gallium molybdenum oxide Ga$_6$Mo$_3$O$_{14}$ [P3, #143]
functional: ML-r²SCAN+U
density of states effective mass for electrons: 1.77 m0

Sc$_3$Co$_4$Ni$_6$Sn$_3$Ir$_6$ [Cmmm, #65]
functional: ML-DFT (r2SCAN)
Im ε$_{inter}$ at ħω = 0.5 eV: 81

bismuth indium telluride BiInTe$_3$ [C2, #5]
functional: ML-r²SCAN+rVV10
effective electron mass in the c direction: 0.30 m0

cesium copper aluminum oxide CsCu$_2$Al$_3$O$_6$ [P2$_1$/m, #11]
functional: ML-DFT (r2SCAN)
cohesive energy of the solid: 5.45 eV/atom

ordered Hf$_{0.5}$Zr$_{0.5}$Ge$_5$ [P4/mmm, #123]
functional: ML-DFT (r2SCAN)
spectral width of the hyperbolic regime: 0.000 eV

SrSiIn2Ge [I4mm]
functional: ML-DFT (r2SCAN)
11 component of the elastic stiffness tensor in Voigt notation: 80 GPa

Er3B5O12 [Pmna]
functional: ML-r²SCAN shifted to the HSE06 gap
n$_c$(589 nm): 1.80

europium calcium oxyborate (Ca$_4$EuO(BO$_3$)$_3$) [P$\bar{1}$, #2]
functional: ML-DFT (r2SCAN)
phonon free energy F$_{ph}$(200 K): 75.5 meV/atom

ScRhB [Pbam]
functional: ML-DFT (r2SCAN)
transverse sound velocity: 3.64 km s⁻¹

SrCa$_4$Si$_4$Ag$_5$ [P4/mmm, #123]
functional: ML-DFT (r2SCAN)
13 component of the elastic stiffness tensor in Voigt notation: 41 GPa

intermetallic LaRuCu [Imma, #74]
functional: ML-DFT (r2SCAN)
Im ε$_{inter}$ at ħω = 2 eV: 26.8

Sr2Mg4Zr4Cd3Fe2 [P1]
functional: ML-DFT (r2SCAN)
Im ε$_{inter}$ at ħω = 0.75 eV: 46.9

InBr$_2$F [Immm, #71]
functional: ML-r²SCAN+rVV10
cohesive energy of the solid: 3.22 eV/atom

strontium aluminum platinum germanide Sr$_2$AlPt$_4$Ge$_3$ [P$\bar{4}$m2, #115]
functional: ML-DFT (r2SCAN)
13 component of the elastic stiffness tensor in Voigt notation: 103 GPa

Mg$_{21}$Zr$_{28}$PaIn$_7$Os$_2$ [P1, #1]
functional: ML-DFT (r2SCAN)
universal elastic anisotropy index: 0.81

calcium scandium tantalum oxide Ca$_2$ScTaO$_6$ [C2/m, #12]
functional: ML-DFT (r2SCAN)
⟨ħω_LO⟩: 77.5 meV